formula, space group, system, functional, remark, result
bismuth (Bi), R-3m, dilute Ag impurity, ML-r2SCAN+rVV10, -, solution energy relative to the elemental solute 1.09 eV
a-GaPZnAlOx (Ga:P:Zn:Al = 39:30:24:7), -, -, ML-r2SCAN+rVV10, a learned potential made the glass, density 4.00 g/cc
BiCuOCr, P4/nmm, (111) face, ML-r2SCAN, -, surface energy σ 0.56 J/m2
SnInAl8Ca2, P-4m2, (100) face, ML-r2SCAN, -, surface energy σ 0.70 J/m2